Estimates for ideal, clean interfaces

According to surrogate r2SCAN+rVV10, Pm-3m TiTc(100) on Fd-3m Si(100) (remark: this method failed a lab check: work of separation) has a work of separation W_sep of 5.2 J m-2.